# Estimates from a network trained on simulations

* La5Mg2Al6Sn2 (#166): ML-r2SCAN E_coh per atom 3.98 eV per atom
* KTlSeO4 (Cmcm): ML-r2SCAN E_coh per atom 3.61 eV per atom
* Ca2AgAu2 (#127): ML-r2SCAN E_coh per atom 3.42 eV per atom
* CaHfTeSe2 (#2): ML-r2SCAN+rVV10 E_coh per atom 5.03 eV per atom
* RhTi5S10 (#2): ML-r2SCAN E_coh per atom 5.11 eV per atom
* pyrite-type copper disulphide: ML-r2SCAN+rVV10 E_coh per atom 3.67 eV per atom
* In11S16 (#166): ML-r2SCAN+rVV10 E_coh per atom 3.61 eV per atom
* Sc6Rh7Al16 (#225): ML-r2SCAN E_coh per atom 5.06 eV per atom